Learned estimates of DFT results for materials that may not exist (not calculations).

With ML-r²SCAN+rVV10, we obtain for melt-quenched amorphous Al–Ti–Bi–Si–O (12.9 at.% Al, 9.9 at.% Ti, 8.1 at.% Bi, 5.9 at.% Si and 63.2 at.% O) (remark: a learned potential made the glass) an elastic modulus of 92 GPa.